crystal & symmetry & theory & remark & predicted smallest direct band-gap energy E$_g$,dir [eV] \\
\hline
Sr$_4$Te$_3$Se & P2/c & ML-HSE06 & - & 2.63 \\
La3YAl2B2O12 & P-1 & ML-r2SCAN & - & 4.95 \\
Bi2Si4O11 & P42/m & ML-r2SCAN & - & 4.36 \\
WCdCa$_5$O$_6$F$_6$ & P1, No. 1 & ML-HSE06 & - & 4.92 \\
Cs6Rb2V3PO14 & P63/mmc & ML-r2SCAN & - & 3.54 \\
Na$_5$Cu$_3$Ru$_4$O$_{12}$ & C2/m & ML-HSE06 & - & 1.42 \\
NaTm(CrO$_4$)$_2$ & P$\bar{1}$ & ML-HSE06 & 4f levels left out & 3.75 \\
TiSnO$_4$ & Pbam & ML-r2SCAN & - & 2.51 \\
Rb3Gd2AuS4 & R-3m & ML-HSE06 & - & 2.24 \\
Ba$_2$SrZr$_6$Mo$_{12}$O$_{36}$ & R$\bar{3}$ & ML-HSE06 & - & 1.41 \\
AgSiBO$_4$ & P4/mbm & ML-r2SCAN+rVV10 & - & 2.85 \\
Ag$_3$Mg$_2$In$_3$S$_8$ & R$\bar{3}$m & ML-HSE06 & - & 1.10 \\